Estimates for ideal, clean interfaces

LuNiSb(110) covered by Cu3Au(110) | ML-predicted r²SCAN+rVV10 (remark: this method failed a lab check: work of separation) | separation work 2.38 J/m2
lanthanum bromide (10-10) covered by Ti2GaN(0001) | ML-predicted r²SCAN+rVV10 (remark: this method failed a lab check: work of separation) | separation work 0.91 J/m2
ruthenium(0001) coating on Si-terminated FeSi-structured cobalt monosilicide (111) | ML-predicted r²SCAN+rVV10 (remark: this method has passed no lab check, and failed one on pairs that react) | ideal work of separation (W_sep) 4.35 J/m2
barium oxide (100) covered by scandium arsenide (100) | ML-predicted r²SCAN+rVV10 (remark: this method failed a lab check: work of separation) | separation work 1.27 J/m2
I41/a CaZnF4(001) on Fd-3m C(110) | ML-predicted r²SCAN+rVV10 | separation work 0.34 J/m2
Im-3m V(100) on R-3 MgPdF6(11-20) | ML-predicted r²SCAN+rVV10 (remark: this method failed a lab check: work of separation) | separation work 5.3 J/m2
dicalcium germanide (100) covered by silver oxide (100) | ML-predicted r²SCAN+rVV10 | separation work 2.91 J/m2
calcium(111) coating on rutile-structured magnesium fluoride (100) | ML-predicted r²SCAN+rVV10 (remark: this method failed a lab check: a work of adhesion's change between two substrates) | ideal work of separation (W_sep) 0.49 J/m2